Output of a DFT surrogate:

Calculations on a C substitutional on Bi in Bi3 La1 Mg3 (R-3, no. 148) with ML-HSE (remark: further charges may be stable) yield a transition level above valence band (0/-1) of 0.00 eV.
With ML-r2SCAN+rVV10, we obtain for a-Ta0.74W0.11H0.15 (1.824 g/cm3) (remark: a learned potential made the glass) a formation energy of 0.16 eV/atom.
Calculations on the MgSe2(110) [Pa-3]/Si(100) [Fd-3m] interface, fit 3 with ML-r2SCAN+rVV10 with HSE06 band edges yield a valence offset (film less substrate) of -0.91 eV.
With ML-r2SCAN with HSE06's shift, we obtain for a-B0.5Si0.26Ti0.24O1.75 (remark: a learned potential made the glass; this method failed a lab check) a predicted Tauc gap of 4.78 eV.
With ML-r2SCANh, we obtain for ordered K0.25Na1.75Si4O9 (R3m, no. 160) an electronic permittivity of 2.30.
Calculations on Cu1 Ge3 Y2 (Pmm2, no. 25) with ML-PBEsol + SOC yield a phonon-limited resistivity at 300 K of 40.1 μΩ cm.
With ML-r2SCAN+rVV10, we obtain for amorphous Si53Al47 oxynitride with 45% N (remark: a learned potential made the glass) a formation energy of -2.15 eV/atom.
With ML-HSE, we obtain for Ba2Ge3SbPbSe5 (P-1) a predicted band gap of 1.13 eV.
With ML-r2SCAN+rVV10, we obtain for the In4 Te3 Zn1 (1 1 1) surface (P2/c, no. 13) a work function of 4.22 eV.
With ML-r2SCAN+rVV10, we obtain for MnHf3Se8 (R-3m) a plasma frequency of 1.16 eV.
Calculations on an YB6(111) [Pm-3m]/AlN(10-10) [P63mc] Schottky contact with ML-r2SCAN+rVV10 with HSE06 band edges (remark: this method failed a lab check) yield an electron barrier of 2.48 eV.
With ML-r²SCAN, we obtain for the (010) surface of Ba3BiRuIrO9 (Cc) (from the bulk band edges) an ionization energy of 3.27 eV.
Calculations on CaLaAgSn (F-43m) with ML-r²SCAN yield an energy of formation of -0.61 eV/atom.
With ML-r²SCAN, we obtain for the (111) surface of NaDyCu6O8 (Pm-3) (remark: 4f levels left out) an ionization energy of 4.87 eV.
With ML-HSE06 + SOC, we obtain for the Al0.875Ga0.125P0.6875Sb0.3125–Al0.375Ga0.625As0.5625Sb0.4375 heterointerface on a (001) GaAs substrate (remark: this method failed a lab check) an electron barrier from the first layer into the second of 0.38 eV.
Calculations on the (111) surface of Co21S2B6 (Fm-3m) with ML-r²SCAN yield an adsorption energy of HCOO by r2SCAN of -1.91 eV.
With ML-r2SCAN and r2SCAN+rVV10, we obtain for Er1 Hg1 Rb1 S3 (Cmcm, no. 63) an electronic permittivity of 5.00.
With ML-r2SCAN+rVV10 with HSE06 band edges, we obtain for a film of Pb(001) on NaCl(001) an electron barrier of 2.87 eV.
Calculations on P21/m PbTi3O7(001) on P63/mmc InGaO3(10-12) with ML-r2SCAN+rVV10 (remark: this method failed a lab check) yield a work of separation of 1.69 J/m².
With ML-HSE06 + SOC, we obtain for the GaSb0.625As0.375–GaAs heterointerface on a (110) InP substrate (remark: this method failed a lab check) a hole barrier from the first layer into the second of 0.40 eV.
Calculations on a-SiAlSrOxNy (Si:Al:Sr = 73:14:13, O:N = 79:21) with ML-r²SCAN (remark: a learned potential made the glass) yield a formation energy of -2.57 eV/atom.
Calculations on amorphous Si54Sc28La18 oxide with ML-r²SCAN (remark: a learned potential made the glass) yield a formation energy of -3.29 eV/atom.
With ML-r²SCAN, we obtain for La and Nb on each other's sites in LaNbAl (I4/mmm) (charge: 0) an energy to exchange two nearby atoms of 1.68 eV.
With ML-HSE, we obtain for As2 Ba1 O5 Zn1 (P-1, no. 2) a predicted band gap of 4.71 eV.